Surrogate-model predictions

compound & functional & remark & work per unit area to separate the interface into two free surfaces [J m-2] \\
\hline
Fm-3m Cu(110) on P2/c Lu2WO6(001) & ML-estimated r²SCAN+rVV10 & this method failed a lab check: work of separation & 1.55 \\
Cmcm SnSe(010) on F-43m CdTe(100) & ML-estimated r²SCAN+rVV10 & - & 0.39 \\